A fitted model's guesses for known or invented materials (not first-principles results).

Task: estimate the ML-r2SCAN+rVV10 result for Ta(SH)S (P21/m).
Answer: m_e* 0.74 m_e

Task: estimate the ML-HSE06 with spin-orbit coupling where it matters, over all directions result for Cd2Ge2Sb3P (#5).
Answer: m_e* 0.053 m_e

Task: estimate the ML-r2SCAN+rVV10 result for C8H9N3S (#4).
Answer: m_e* 5.1 m_e

Q: What does ML-r2SCAN+rVV10 give for Cs4Rb12MoW3O16 (#164)?
A: The m_e* is 1.72 m_e.

Task: estimate the ML-r2SCAN+U+rVV10 result for Fr2RbSrPuVCl12 (#161).
Answer: m_e* 21.0 m_e

Task: estimate the ML-r2SCAN result for Ca2AgTeO6 (P1).
Answer: m_e* 9.8 m_e

Q: What does ML-r2SCAN+rVV10 give for FrAtBr2 (#15)?
A: The m_e* is 1.13 m_e.

Task: estimate the ML-r2SCAN result for LaVO2(IO3)4·Ga2O (#4).
Answer: m_e* 11.3 m_e

Q: What does ML-r2SCAN+rVV10 give for C13H16N4O4S (#2)?
A: The m_e* is 8.9 m_e.

Task: estimate the ML-r2SCAN+rVV10 result for Ba2SnGeSe4 (#10).
Answer: m_e* 0.31 m_e

Task: estimate the ML-r2SCAN+U result for InCrO3 (C2/c).
Answer: m_e* 0.42 m_e

Task: estimate the ML-r2SCAN result for Ca2InSbO6 (#12).
Answer: m_e* 0.38 m_e

Q: What does ML-r2SCAN give for Sr2Ca7HfN6Cl4 (#21)?
A: The m_e* is 0.66 m_e.

Task: estimate the ML-r2SCAN+rVV10 result for francisite-type BiCu3O2(SeO3)2I.
Answer: m_e* 1.68 m_e

Q: What does ML-r2SCAN give for BaCd2O3 (#164)?
A: The m_e* is 0.250 m_e.

Task: estimate the ML-r2SCAN+U result for Ba2Ni3F10 (#12).
Answer: m_e* 18.1 m_e

Task: estimate the ML-r2SCAN result for Ti(AsO4)F (#15).
Answer: m_e* 2.29 m_e

Q: What does ML-r2SCAN give for LaInAsO (#166)?
A: The m_e* is 1.01 m_e.

Task: estimate the ML-r2SCAN+rVV10 result for Li2In2TeS3 (#5).
Answer: m_e* 0.29 m_e

Q: What does ML-r2SCAN give for Ba6Ra3La8B4O27 (#146)?
A: The m_e* is 0.97 m_e.

Q: What does ML-r2SCAN+rVV10 give for NaCa2ScTe4 (#10)?
A: The m_e* is 0.55 m_e.

Q: What does ML-r2SCAN give for Lu4Mg7Zr7Sc8N26 (#43)?
A: The m_e* is 0.39 m_e.

Q: What does ML-r2SCAN+rVV10 give for Ra2HBr2F (P-1)?
A: The m_e* is 0.68 m_e.

Q: What does ML-r2SCAN give for Rb3LiPb3O8 (R-3m)?
A: The m_e* is 0.42 m_e.

Task: estimate the ML-r2SCAN result for holmium orthoniobate (#141).
Answer: m_e* 1.03 m_e

Q: What does ML-r2SCAN give for praseodymium metaphosphate (#20)?
A: The m_e* is 0.58 m_e.

Task: estimate the ML-HSE06 with spin-orbit coupling where it matters, over all directions result for Sc2SnO5 (#14).
Answer: m_e* 0.60 m_e

Task: estimate the ML-r2SCAN result for La8Ta6WSiO32 (#2).
Answer: m_e* 6.5 m_e

Task: estimate the ML-r2SCAN+rVV10 result for CsPdPtBr4F2 (Pbcm).
Answer: m_e* 1.76 m_e

Q: What does ML-r2SCAN+rVV10 give for KRbCuF3 (#11)?
A: The m_e* is 0.76 m_e.

Task: estimate the ML-r2SCAN+U result for Ni4V9O27 (Iba2).
Answer: m_e* 9.9 m_e

Task: estimate the ML-r2SCAN result for RbAlH2F8 (#12).
Answer: m_e* 5.0 m_e